La(111) on InTaO4(010) (wolframite structure) by ML-r²SCAN+rVV10 (remark: this method failed a lab check) → ideal work of separation 2.7 J/m^2
copper(111) in contact with zinc tungstate (010) by ML-r²SCAN+rVV10 (remark: this method failed a lab check) → ideal work of separation 0.8 J/m^2
palladium(001) in contact with nickel monosilicide (011) by ML-r²SCAN+rVV10 (remark: this method failed a lab check) → ideal work of separation 4.2 J/m^2
rhenium(0001) in contact with magnesium aluminate (001) by ML-r²SCAN+rVV10 (remark: this method failed a lab check) → ideal work of separation 0.9 J/m^2
scandium trialuminide (111) in contact with rutile-type titanium dioxide (100) by ML-r²SCAN+rVV10 (remark: this method failed a lab check) → ideal work of separation 1.3 J/m^2
W(110) on PbWO4(101) (scheelite structure) by ML-r²SCAN+rVV10 (remark: this method failed a lab check) → ideal work of separation 1.0 J/m^2
Fe(110) on Hf-ended SrHfO3(010) (orthorhombic perovskite structure) by ML-r²SCAN+rVV10 (remark: this method failed a lab check) → ideal work of separation 1.7 J/m^2
thallium(0001) in contact with Mg-terminated potassium magnesium fluoride (001) by ML-r²SCAN+rVV10 (remark: this method failed a lab check) → ideal work of separation 0.3 J/m^2
Hf(0001) on WSi2(110) (molybdenum disilicide structure) by ML-r²SCAN+rVV10 (remark: this method failed a lab check) → ideal work of separation 4.5 J/m^2
ruthenium aluminide (110) in contact with Ga-terminated Ti2GaC(0001) by ML-r²SCAN+rVV10 (remark: this method failed a lab check) → ideal work of separation 3.8 J/m^2
AgMg(110) in contact with indium tantalate (−111) by ML-r²SCAN+rVV10 (remark: this method failed a lab check) → ideal work of separation 1.5 J/m^2
palladium(111) in contact with strontium oxide (001) by ML-r²SCAN+rVV10 (remark: this method failed a lab check) → ideal work of separation 1.1 J/m^2
Na(110) on MoN(10−10) (δ-MoN structure) by ML-r²SCAN+rVV10 (remark: this method failed a lab check) → ideal work of separation 1.3 J/m^2
AgMg(110) in contact with Pb-terminated lead titanate (100) by ML-r²SCAN+rVV10 (remark: this method failed a lab check) → ideal work of separation 0.7 J/m^2
niobium(110) in contact with molybdenum diboride (01−12) by ML-r²SCAN+rVV10 (remark: this method failed a lab check) → ideal work of separation 4.5 J/m^2
scandium(0001) in contact with C49-type titanium disilicide (111) by ML-r²SCAN+rVV10 (remark: this method failed a lab check) → ideal work of separation 3.4 J/m^2